# Approximate values from a learned model for possibly hypothetical materials (not simulated directly)

ML-HSE06 run on Ti₂O(PO₄)₂ (No. 12) finished: predicted VBM–CBM gap = 4.5 eV
ML-HSE06 run on ZrZn6P2S13 (P21) finished: predicted VBM–CBM gap = 2.8 eV
ML-HSE06 run on Be6Co9As40Pd5 (I-4m2) finished: predicted VBM–CBM gap = 0.0 eV
ML-DD-r2SCANH with spin-orbit coupling run on CaTe₃Br₉ (No. 2) finished: predicted VBM–CBM gap = 1.8 eV
ML-HSE06 run on CsY₂CuSeS₃ (No. 63) finished: predicted VBM–CBM gap = 2.2 eV
ML-evGW0 run on Sc₂SnSe₄ (No. 40) finished: predicted VBM–CBM gap = 1.9 eV
ML-GW (G0W0@r2SCAN) run on CaZnBCN (No. 127) finished: predicted VBM–CBM gap = 1.5 eV
ML-HSE06+D3 run on Mg₃Se₂S (No. 194) finished: predicted VBM–CBM gap = 3.2 eV
ML-HSE06 run on Sr₇La₆Ti₂Mn₅O₃₀ (No. 2) finished: predicted VBM–CBM gap = 2.6 eV
ML-HSE06 run on Ba₂YCu₂InO₇ (No. 123) finished: predicted VBM–CBM gap = 2.3 eV
ML-HSE06 run on ThGe (No. 225) finished: predicted VBM–CBM gap = 0.0 eV
ML-HSE06 run on Ta₁₂IrRh₃S₂₄ (No. 182) finished: predicted VBM–CBM gap = 0.0 eV
ML-HSE06 run on Li12Ca2Nb3BiO20 (R3m) finished: predicted VBM–CBM gap = 3.4 eV
ML-HSE06 run on BaLaPuV₆O₂₁ (No. 44) finished: predicted VBM–CBM gap = 3.1 eV
ML-HSE06 run on Rb₃Mg₂CdF₉ (No. 8) finished: predicted VBM–CBM gap = 7.3 eV
ML-HSE06 run on C15H18O3Se (P21) finished: predicted VBM–CBM gap = 4.5 eV
ML-HSE06 run on HgCd₄S₅ (No. 160) finished: predicted VBM–CBM gap = 1.6 eV
ML-HSE06 run on Y₄C₂SBrCl (No. 186) finished: predicted VBM–CBM gap = 1.1 eV
ML-HSE06 run on WMoTeSeS₂ (No. 156) finished: predicted VBM–CBM gap = 0.1 eV
ML-HSE06 run on Cu₂GeTe₂ (No. 15) finished: predicted VBM–CBM gap = 0.3 eV
ML-evGW0 run on AgGaSeS (No. 9) finished: predicted VBM–CBM gap = 2.1 eV
ML-HSE06 run on CuIrO₂ (No. 166) finished: predicted VBM–CBM gap = 2.2 eV
ML-HSE06 run on Zn2EuSbO6 (P21/m) finished: predicted VBM–CBM gap = 3.1 eV
ML-DD-r2SCANH with spin-orbit coupling run on HfZr₃SnPb₉O₂₀ (No. 8) finished: predicted VBM–CBM gap = 3.3 eV
ML-HSE06 run on LaWN₃ (lanthanum tungsten nitride) (No. 76) finished: predicted VBM–CBM gap = 1.8 eV
ML-DD-r2SCANH with spin-orbit coupling run on GdGaP₂ (No. 122) finished: predicted VBM–CBM gap = 1.1 eV
ML-HSE06 run on Ba3Mn3O8 (P-1) finished: predicted VBM–CBM gap = 2.5 eV
ML-GW (G0W0@r2SCAN) run on GaBiOSe₂ (No. 129) finished: predicted VBM–CBM gap = 1.0 eV
ML-HSE06 run on Ba₂Y₆Cu₂Te₄Se₇S (No. 2) finished: predicted VBM–CBM gap = 1.6 eV
ML-HSE06 run on Mn₂Ti₃Ta(PO₄)₆ (No. 2) finished: predicted VBM–CBM gap = 1.8 eV
ML-HSE06 run on Sr₃Al₂As₄ (No. 15) finished: predicted VBM–CBM gap = 1.8 eV
ML-HSE06 run on HgInS₂Cl (No. 81) finished: predicted VBM–CBM gap = 2.6 eV